Approximate values from a learned model (not simulated directly).

rhombohedral MgTiO3 (magnesium metatitanate) in R-3, no. 148, Ti-site vacancy by ML-HSE06 hybrid DFT (remark: further charges may be stable) → transition level above valence band (+1/0) 1.86 eV
monoclinic GaAl2As3 in Cc, no. 9, Si atom occupying a Ga lattice site by ML-r2SCAN with HSE06 band edges (remark: further charges may be stable) → transition level above valence band (+1/0) 1.99 eV
ZnThO3 in Pnma by ML-r2SCAN meta-GGA → electronic permittivity by r2SCAN 4.65
In0.25Al0.1875Ga0.5625As/ZnxMg1−xTe (x = 0.8125) heterostructure, coherently strained to (001)-oriented GaSb by ML-HSE06 with spin–orbit coupling (remark: this method failed a lab check) → hole barrier from the first layer into the second 0.37 eV
a-SiO2/a-HfO2 interface with Ac–Ga oxide interlayer (cation ratio 75:25) by ML-r2SCAN meta-GGA (remark: a learned potential made the glass; this method failed a lab check; the HfO2 is largely crystalline) → threshold shift -0.498 V
amorphous Al84La16 oxide by ML-r2SCAN+rVV10 (remark: a learned potential made the glass) → Young's modulus 128 GPa
hexagonal Cs3W2O7Br in P63/mmc, no. 194 by ML-r2SCAN meta-GGA → hole mass 14.2 m_e
Cu(001) on Ga2O3(0001) (corundum structure) by ML-r2SCAN+rVV10 with HSE06 band edges → electron barrier 1.61 eV